Sr$_{3}$Y$_{3}$Mg$_{8}$Ni$_{4}$Ir$_{6}$ (space group C2/m)
functional: ML-r2SCAN
compression modulus: 76 GPa

amorphous Ti91La9 oxide
functional: ML-r2SCAN+rVV10
remark: a learned potential made the glass
elastic modulus (E): 119 GPa